Rough figures, taken from calculations and perturbed at random

approximate HSE gives a vacancy of As next to interstitial H in zinc-blende GaAs (F-43m) (remark: v_As–H_i can rearrange into a lower defect; v_As can rearrange into a lower defect) a binding energy of the complex (V$_\text{As}$[−1] + H$_\text{i}$[+1] ⇌ (V$_\text{As}$-H$_\text{i}$)[0], energy released on pairing) of 1.92 eV.
approximate HSE gives a pair made of a carbon dopant on a phosphorus site and the phosphorus vacancy in zinc-blende indium phosphide a binding energy of the complex (C$_\text{P}$[−1] + V$_\text{P}$[+1] ⇌ (C$_\text{P}$-V$_\text{P}$)[0], energy released on pairing) of 0.71 eV.
approximate HSE gives a pair made of a gallium dopant on an aluminum site and a silicon dopant on an aluminum site in theta-alumina (#12) a binding energy of the complex (Ga$_\text{Al}$[0] + Si$_\text{Al}$[−1] ⇌ (Ga$_\text{Al}$-Si$_\text{Al}$)[−1], energy released on pairing) of 0.8 eV.
approximate HSE gives C on O's site next to N on O's site in beta-Ga2O3 (C2/m) (remark: C_O–N_O(+4) may not be converged; the host may rearrange around C_O–N_O(+4)) a binding energy of the complex (C$_\text{O}$[+4] + N$_\text{O}$[0] ⇌ (C$_\text{O}$-N$_\text{O}$)[+4], energy released on pairing) of 0.43 eV.